Machine-learning estimates, not calculations

At the estimated r²SCAN+rVV10 level, hexagonal PtSn(10-11) with a cubic PrH$_2$(110) overlayer shows a work of separation of 2.28 J/m².
At the estimated r²SCAN+rVV10 level, Fm-3m ZrC(100) on Fm-3m LaH2(111) shows a work of separation of 1.88 J/m².
At the estimated r²SCAN+rVV10 level, trigonal MgCl$_2$(0001) with a cubic Rb$_2$TeCl$_6$(111) overlayer shows a work of separation of 0.19 J/m².
At the estimated r²SCAN+rVV10 level, cubic Cs$_2$SnCl$_6$(100) with a cubic C(100) overlayer shows a work of separation of 0.19 J/m².
According to estimated r²SCAN+rVV10, the V(110)/NaTaO$_3$(001) (orthorhombic perovskite type) interface (remark: this method failed a lab check: a work of adhesion's change between two substrates) has a work of separation of 2.46 J/m².
At the estimated r²SCAN+rVV10 level, the Rh(111)/Hf-terminated SrHfO$_3$(010) (orthorhombic perovskite type) interface (remark: this method failed a lab check: a work of adhesion's change between two substrates) shows a work of separation of 1.67 J/m².
According to estimated r²SCAN+rVV10, cubic Cu(100) with a trigonal Ta$_2$C(01-11) overlayer has a work of separation of 3.46 J/m².
According to estimated r²SCAN+rVV10, the Au(111)/Li$_2$O(111) (antifluorite type) interface (remark: this method failed a lab check: a work of adhesion's change between two substrates) has a work of separation of 0.64 J/m².
According to estimated r²SCAN+rVV10, cubic YPt$_2$(111) with a tetragonal MoO$_2$(100) overlayer has a work of separation of 3.36 J/m².
At the estimated r²SCAN+rVV10 level, orthorhombic Zn$_2$SnO$_4$(100) [spinel (110)] with a cubic GaSb(110) overlayer shows a work of separation of 1.12 J/m².
According to estimated r²SCAN+rVV10, Al(001) on RuB2(110) (ruthenium diboride structure) (remark: this method has passed no lab check, and failed one on pairs that react) has a work of separation of 2.94 J/m².
According to estimated r²SCAN+rVV10, I4/mcm TiSb2(112) on P4/mmm MnIr(101) has a work of separation of 2.77 J/m².
According to estimated r²SCAN+rVV10, cubic MgSe(100) with a tetragonal K$_2$HgO$_2$(001) overlayer has a work of separation of 0.4 J/m².
At the estimated r²SCAN+rVV10 level, monoclinic Cu$_2$GeS$_3$(010) with a tetragonal InGaSb$_2$(112) [zincblende (110)] overlayer shows a work of separation of 0.63 J/m².
According to estimated r²SCAN+rVV10, hexagonal YGa$_2$(10-11) with a hexagonal C(0001) overlayer has a work of separation of 0.34 J/m².
According to estimated r²SCAN+rVV10, Cmcm YSi(111) on Fddd TiSi2(111) has a work of separation of 2.21 J/m².
According to estimated r²SCAN+rVV10, cubic Rb$_2$TeCl$_6$(110) with a tetragonal CuInSe$_2$(110) overlayer has a work of separation of 0.4 J/m².
According to estimated r²SCAN+rVV10, rhombohedral LaAlO$_3$(11-20) with a monoclinic Pt$_5$Se$_4$(001) overlayer (remark: this method failed a lab check: work of separation) has a work of separation of 0.76 J/m².
At the estimated r²SCAN+rVV10 level, I4/mmm WSi2(101) on Fm-3m PbF2(111) (remark: this method failed a lab check: work of separation) shows a work of separation of 0.71 J/m².
According to estimated r²SCAN+rVV10, tetragonal Ca$_4$As$_2$O(001) with a 4H SiC(10-10) overlayer has a work of separation of 1.26 J/m².
At the estimated r²SCAN+rVV10 level, cubic Li$_2$Te(111) with a monoclinic Ga$_4$GeO$_8$(20-1) overlayer shows a work of separation of 0.59 J/m².
According to estimated r²SCAN+rVV10, rhombohedral Sb$_2$TeSe$_2$(0001) with a cubic Pd$_3$Sn(111) overlayer (remark: this method failed a lab check: work of separation) has a work of separation of 0.87 J/m².
At the estimated r²SCAN+rVV10 level, hexagonal Zr(10-10) with a cubic CoSi(111) overlayer shows a work of separation of 4.87 J/m².
At the estimated r²SCAN+rVV10 level, the Au(001)/Si-terminated La$_2$SiO$_5$(010) (X1 oxyorthosilicate type) interface (remark: this method failed a lab check: a work of adhesion's change between two substrates) shows a work of separation of 0.71 J/m².